Formula  Space group  Theory  Result
MgClF (magnesium chloride fluoride)  P4/nmm  ML-DFT (r2SCAN)  r2SCAN electronic dielectric constant 2.52
NbVGa4Bi3RhO16  P3  ML-hybrid DFT (HSE06)  electronic dielectric constant 4.88
Cs2GeCl4  Cmmm  ML-DFT (r2SCAN)  r2SCAN electronic dielectric constant 2.96
Si9O4N6  P2_1  ML-hybrid DFT (HSE06)  electronic dielectric constant 4.25